Crystal  Symmetry  System  Theory  Remark  Result
YMn3Al2Ni2C2  I4/mmm, No. 139  -  ML-r2SCAN  -  bulk resistivity at room temperature 65 micro-ohm cm
Ba2ZnSn2HgTe8  P1  -  ML-r²SCAN+rVV10  -  B_0 24.4 GPa
Li2GeF6  P-3m1, No. 164  F vacancy  ML-DD-RSH-CAM  further charges may be stable  donor level (+/0) above E_v 8.82 eV
glassy Al31.2Sc8.8O60  -  -  an ML model of a learned potential  -  mass density 3.15 g/cm3
trigonal CaMg2As2(10-11) grown on orthorhombic BaGeO3(001)  -  -  ML-r²SCAN+rVV10  this method failed a lab check  ideal work of separation 0.72 J/m2
Ag3LaTeS3  R3m, No. 160  -  ML-r²SCAN+rVV10  -  E_f -0.73 eV atom⁻¹
Cmc21 Y3GaO6(110) on Pna21 MgGeN2(100)  -  -  ML-r²SCAN+rVV10 with HSE06 band edges  -  VBM of Y3GaO6 relative to MgGeN2 -1.23 eV
KTlGeF6  P312, No. 149  -  ML-r²SCAN and HSE06  -  high-frequency dielectric constant ε_∞ 2.14
Ba7Be6ZnCd2Si3O22  P-1, No. 2  -  ML-HSE06  -  estimated band-gap energy 5.03 eV
In0.25Al0.75As0.125Sb0.875/GaSb on a (001) AlAs0.0625Sb0.9375 substrate  -  -  ML-HSE06 + spin-orbit coupling  this method failed a lab check  CBM of GaSb relative to In0.25Al0.75As0.125Sb0.875 -0.52 eV
Sr5Nb2Cu5Te4  Ama2, No. 40  -  ML-r²SCAN+rVV10  -  estimated band-gap energy 0.00 eV
Mg2V3Ir  R-3m, No. 166  -  ML-r2SCAN  -  shear modulus 63 GPa
monolayer SnS on Ti(11-20)  -  -  ML-r²SCAN+rVV10  -  W_ad (unrelaxed) 5.59 J/m2
SrCaCoAlO5  Pnnm, No. 58  -  ML-r2SCAN  -  estimated band-gap energy 0.58 eV
Ni3Cu  R-3m  -  ML-r2SCAN  -  plasma energy 6.47 eV
CdO(10-10) surface  P63mc, No. 186  -  ML-r²SCAN+U  -  ionisation energy 5.67 eV
interface between Ta(110) and Sc2Si2O7(111) (thortveitite type)  -  -  ML-r²SCAN+rVV10  this method failed a lab check  ideal work of separation 1.88 J/m2
Pb3Ru/a-Al2O3  -  -  ML-r2SCAN  a learned potential made the glass; this method failed a lab check  metal gate effective work function 4.08 eV
zinc in silver at 450 K  -  -  ML-r2SCAN  -  segregation free energy at grain boundaries (ΔF_seg) -0.13 eV
MgBe8C3N2  I-4m2, No. 119  -  ML-r2SCAN  -  CBM effective mass 0.45 mₑ
glassy GaAsSbS (atomic ratio Ga:As:Sb:S = 9:68:5:18)  -  -  an ML model of a learned potential  -  mass density 4.43 g/cm3
KCaAs  P63/mmc  (11-24) surface  ML-r2SCAN  -  ionisation energy 2.77 eV
glassy GaGeTe (atomic ratio Ga:Ge:Te = 11:15:74)  -  -  ML-r²SCAN+rVV10  a learned potential made the glass  formation energy -0.02 eV atom⁻¹
Ag5VO5(111) surface  Pbcm, No. 57  from the bulk band edges  ML-HSE06  -  ionisation energy 6.16 eV